# ML estimates for materials that may not exist (not first-principles results)

I-42m Ag2BaGeS4(100) on R-3m NiCl2(0001) / ML-r²SCAN+rVV10 with HSE06 band edges / barrier height for holes going from the film to the substrate: 2.6 eV